Formula  Symmetry  Theory  Phonon cut-off frequency ν$_{max}$ [cm⁻¹]
Rb$_3$Be$_4$TlPd$_2$Cl$_{16}$  C2/m, no. 12  ML-r2SCAN+rVV10  691
Sr$_2$CoSbO$_6$  P2$_1$/c, no. 14  ML-r2SCAN+U  750
Ba3AlN3  P63/m  ML-DFT (r2SCAN)  749
Mn$_2$AlCr$_3$Se$_8$  R$\bar{3}$m, no. 166  ML-DFT (r2SCAN)  318
ordered Mg$_2$Ta$_{0.5}$Nb$_{0.5}$N$_3$  C2, no. 5  ML-DFT (r2SCAN)  763
NbNi$_2$  Immm, no. 71  ML-DFT (r2SCAN)  284
Co$_2$Al$_5$  P6$_3$/mmc, no. 194  ML-DFT (r2SCAN)  465
InCrO$_4$  Cmcm, no. 63  ML-r2SCAN+U  949